Machine-learning estimates, not calculations

Compound	Space group	System	Theory	Result
c-boron nitride	-	complex of a Be-for-B substitution and vanadium at an interstitial site	ML-HSE06	E_bind (Fermi level at the conduction band minimum, positive means attraction) 0.09 eV
zinc-blende SiC	-	N_Si-Sn_C complex	ML-predicted HSE06	binding energy, neutral complex from neutral partners 1.85 eV
θ-Al2O3	-	In on the Al sublattice and one Mo atom in place of a host Al atom on neighbouring sites	surrogate HSE06	binding energy (positive if they attract) (between neutral defects) 0.03 eV
tetragonal SrTiO3	I4/mcm	Y_Ti substitutional defect paired with Cu occupying one Ti site at nearest-neighbour distance	estimated HSE06	charge-conserving binding energy for Cu_Ti(+1) + Y_Ti(-1) → Cu_Ti–Y_Ti(0) 0.23 eV
β-Si3N4	-	La on Si's site next to Sn on Si's site	surrogate HSE06	binding energy of the pair in charge state 0 0.17 eV
zinc-blende GaAs	-	B_Ga substitution next to Sr substituting for Ga	ML-estimated HSE06	complex binding energy, B_Ga(0) + Sr_Ga(0) → B_Ga–Sr_Ga(0) 0.48 eV
zinc-blende ZnS	F-43m	Ca_Zn substitution paired with gallium on the sulfur site	surrogate HSE06	binding energy (positive if they attract) (Fermi level at mid-gap) 0.1 eV
molybdenite (MoS2)	P63/mmc	nearest-neighbor pair of a manganese atom occupying a molybdenum site and indium in place of one molybdenum atom	surrogate HSE06	pair binding energy at total charge -2 0.15 eV
quartz-type GeO2	-	first-neighbour pair formed by a single Ba atom replacing Ge and Hf at a site normally held by Ge	ML-predicted HSE06	energy gain upon Ba_Ge(+2) + Hf_Ge(0) → Ba_Ge–Hf_Ge(+2) 0.76 eV
zinc-blende InP	-	gallium atom occupying a phosphorus site paired with a phosphorus atom at an interstitial site	ML-estimated HSE06	binding energy (positive if they attract) (Fermi level at the conduction band's bottom) 1.02 eV
MgO	Fm-3m	In on Mg's site next to interstitial Cu	ML-estimated HSE06	pair binding energy at total charge +2 -0.43 eV
monoclinic HfO2	P21/c	nearest-neighbor pair of an extra, interstitial Ni atom and a Nb_Hf substitution	ML-HSE06	charge-conserving binding energy for Nb_Hf(-1) + Ni_i(0) → Nb_Hf–Ni_i(-1) 0.48 eV
cubic Sc2O3	Ia-3	Cl_O substitution paired with substitutional N on the O sublattice	estimated HSE06	binding energy (positive if they attract) (Fermi level at the conduction band's bottom) -0.02 eV
low quartz (SiO2)	-	1NN complex of interstitial F with one O atom in an interstitial position	ML-predicted HSE06	binding energy for F_i(0) + O_i(+1) → F_i–O_i(+1) 1.4 eV
rhombohedral LaAlO3	-	interstitial N adjacent to Be occupying one Al site	ML-estimated HSE06	binding energy (positive if they attract) (between neutral defects) 2.49 eV
InGaZnO4	P2/m	Ta on Ga's site next to Zr on In's site, an ordered alloy	ML-estimated HSE06	binding energy (positive if they attract) (Fermi level at mid-gap) -0.34 eV